{"compound": "YIr on 4H-SiC(0001)", "method": "ML-r²SCAN with HSE06 band edges", "remark": "this method failed a lab check", "electron barrier [eV]": 1.34}
{"compound": "MoRh₃–InGaP₂ (001) interface", "method": "ML-r²SCAN with HSE06 band edges", "remark": "this method failed a lab check", "electron barrier [eV]": 0.85}
{"compound": "Er₃Si₅–AlGaN₂ (101̄0) interface", "method": "ML-r²SCAN with HSE06 band edges", "remark": "this method failed a lab check; 4f levels left out", "electron barrier [eV]": 1.55}
{"compound": "Ti₃Pt₅–Cd₂SeTe (001) interface", "method": "ML-r²SCAN with HSE06 band edges", "remark": "this method failed a lab check", "electron barrier [eV]": 0.10}
{"compound": "LaOs₂–GaN (0001̄) interface", "method": "ML-r²SCAN with HSE06 band edges", "remark": "this method failed a lab check", "electron barrier [eV]": 1.44}
{"compound": "ZrPd₃–AlN (101̄0) interface", "method": "ML-r²SCAN with HSE06 band edges", "remark": "this method failed a lab check", "electron barrier [eV]": 2.77}
{"compound": "Pt₇Cu–InGaAs₂ (001) interface", "method": "ML-r²SCAN with HSE06 band edges", "remark": "this method failed a lab check", "electron barrier [eV]": 0.04}
{"compound": "LuSi–AlGaSb₂ (110) interface", "method": "ML-r²SCAN with HSE06 band edges", "remark": "this method failed a lab check", "electron barrier [eV]": 0.34}
{"compound": "RhBi–InAlAs₂ (001) interface", "method": "ML-r²SCAN with HSE06 band edges", "remark": "this method failed a lab check", "electron barrier [eV]": 0.64}
{"compound": "CaAg–SiGe (110) interface", "method": "ML-r²SCAN with HSE06 band edges", "remark": "this method failed a lab check", "electron barrier [eV]": 0.67}
{"compound": "BaGe₆–AlN (0001) interface", "method": "ML-r²SCAN with HSE06 band edges", "remark": "this method failed a lab check", "electron barrier [eV]": 1.64}
{"compound": "Ni₃Si–BeTe (001) interface", "method": "ML-r²SCAN with HSE06 band edges", "remark": "this method failed a lab check", "electron barrier [eV]": 1.98}
{"compound": "ZrGa–CdSe (0001̄) interface", "method": "ML-r²SCAN with HSE06 band edges", "remark": "this method failed a lab check", "electron barrier [eV]": 0.10}
{"compound": "CuTe–c-BN (110) interface", "method": "ML-r²SCAN with HSE06 band edges", "remark": "this method failed a lab check", "electron barrier [eV]": 2.74}
{"compound": "Ti3Cu4 on diamond(111)", "method": "ML-r²SCAN with HSE06 band edges", "remark": "this method failed a lab check", "electron barrier [eV]": 3.94}
{"compound": "HfPd₃–4H-SiC (0001) interface", "method": "ML-r²SCAN with HSE06 band edges", "remark": "this method failed a lab check", "electron barrier [eV]": 1.55}
{"compound": "Ni–H-terminated diamond (110) interface", "method": "ML-r²SCAN with HSE06 band edges", "remark": "this method failed a lab check", "electron barrier [eV]": 4.91}
{"compound": "CaBi2 on SiGe(110)", "method": "ML-r²SCAN with HSE06 band edges", "remark": "this method failed a lab check", "electron barrier [eV]": 0.81}
{"compound": "PtSb on SiGe(001)", "method": "ML-r²SCAN with HSE06 band edges", "remark": "this method failed a lab check", "electron barrier [eV]": 0.84}
{"compound": "Au₃Zn–AlP (001) interface", "method": "ML-r²SCAN with HSE06 band edges", "remark": "this method failed a lab check", "electron barrier [eV]": 0.95}
{"compound": "WIr3 on InAlP2(001)", "method": "ML-r²SCAN with HSE06 band edges", "remark": "this method failed a lab check", "electron barrier [eV]": 1.07}
{"compound": "PtCoO₂–Si (001) interface, with P segregated at the interface", "method": "ML-r²SCAN with HSE06 band edges", "remark": "this method failed a lab check", "electron barrier [eV]": 0.31}
{"compound": "V₂Ga₅–GaSb (110) interface", "method": "ML-r²SCAN with HSE06 band edges", "remark": "this method failed a lab check", "electron barrier [eV]": 0.42}
{"compound": "ZrIr₃–GaN (0001̄) interface", "method": "ML-r²SCAN with HSE06 band edges", "remark": "this method failed a lab check", "electron barrier [eV]": 1.42}
{"compound": "Pt₂Si–CdTe (001) interface", "method": "ML-r²SCAN with HSE06 band edges", "remark": "this method failed a lab check", "electron barrier [eV]": 0.48}
{"compound": "V on 4H-SiC(000-1)", "method": "ML-r²SCAN with HSE06 band edges", "remark": "this method failed a lab check", "electron barrier [eV]": 1.04}
{"compound": "La₃S₄–6H-SiC (0001) interface", "method": "ML-r²SCAN with HSE06 band edges", "remark": "this method failed a lab check", "electron barrier [eV]": 0.40}
{"compound": "ZrNi₂Si₂–Si (110) interface, with Te segregated at the interface", "method": "ML-r²SCAN with HSE06 band edges", "remark": "this method failed a lab check", "electron barrier [eV]": 0.26}
{"compound": "Zr6FeAl2 on Si(110), with segregated In", "method": "ML-r²SCAN with HSE06 band edges", "remark": "this method failed a lab check", "electron barrier [eV]": 0.35}
{"compound": "HfPt₃–α-Ga₂O₃ (0001) interface", "method": "ML-r²SCAN with HSE06 band edges", "remark": "this method failed a lab check", "electron barrier [eV]": 0.85}
{"compound": "TiGa3 on CdTe(001)", "method": "ML-r²SCAN with HSE06 band edges", "remark": "this method failed a lab check", "electron barrier [eV]": 0.37}
{"compound": "Ti₂Ga–CdS (0001̄) interface", "method": "ML-r²SCAN with HSE06 band edges", "remark": "this method failed a lab check", "electron barrier [eV]": 0.34}